Surrogate-model predictions (not calculations):

Calculations on amorphous Mg12Ga14Te74 with ML-r²SCAN+D3 (remark: a learned potential made the glass) yield a formation energy of -0.20 eV per atom.

With an ML model of a dielectric-dependent hybrid + spin-orbit coupling, we obtain for the junction between CaSn0.5Ti0.5O3 and KNbO3, (001) orientation, at the in-plane lattice constant of LaAl0.75In0.25O3 (remark: this method failed a lab check) a conduction band offset of the second layer with respect to the first layer of -1.93 eV.

Calculations on Cu5AgSb5Rh3 (Immm) with ML-DFT-r2SCAN yield an estimated band gap of 0.00 eV.

Calculations on P63/m Nb3Te4(10-10) on P63/mmc VP(10-10) with ML-r²SCAN+rVV10 (remark: this method failed a lab check) yield an ideal work of separation (W_sep) of 1.38 J m⁻².

Calculations on Tl2SnIBrCl2 (I4mm) with ML-r²SCAN+rVV10 yield a hole effective mass mp* of 0.245 m₀.

Calculations on amorphous C64N17Ta15H4 at 2.370 g/cm³ with ML-r²SCAN+rVV10 (remark: a learned potential made the glass) yield a formation energy of 0.02 eV per atom.

Calculations on Bi(0001) on top of Zr-terminated SrZrO3(101) with ML-r²SCAN+rVV10 with HSE06 band edges yield an n-type SBH of 2.61 eV.

With ML-HSE06 + spin-orbit coupling, we obtain for Ge0.875Sn0.125/GaAs0.9375Sb0.0625 on Si(001) (remark: this method failed a lab check) a conduction band offset of the second layer with respect to the first layer of 0.09 eV.

Calculations on amorphous Sr0.69Si0.31Ox with ML-DFT-r2SCAN (remark: a learned potential made the glass) yield a formation energy of -3.15 eV per atom.

Calculations on Sr3NiGa10 (Pmmm) with ML-DFT-r2SCAN yield an estimated band gap of 0.00 eV.

Calculations on Ca12La3ScP4O12 (P1) with ML-DFT-HSE06 yield an estimated band gap of 2.15 eV.

With ML-DFT-r2SCAN, we obtain for the (100) facet of Y2ScN3 (Immm) an E_vac − E_VBM of 3.34 eV.

With ML-DFT-r2SCAN, we obtain for a Mg3Lu electrode on a-HfO2 (remark: a learned potential made the glass; this method failed a lab check) an effective workfunction Φ_eff of 3.26 eV.

Calculations on WNi4Al3 (Im-3m) with ML-r²SCAN, quasi-harmonic to first order yield an average linear CTE at 300 K (r2SCAN) of 10.7 ×10⁻⁶ K⁻¹.

With ML-DFT-r2SCAN, we obtain for the (10-13) surface of ZnGe8O2 (P-3m1) a surface energy γ of 0.99 J m⁻².

With ML-r²SCAN+rVV10 with HSE06 band edges, we obtain for the Ru2B3(10-11) [P6_3/mmc]/InGaP2(100) [P-4m2] [zincblende (110)] interface (remark: this method failed a lab check) an n-type SBH of 0.78 eV.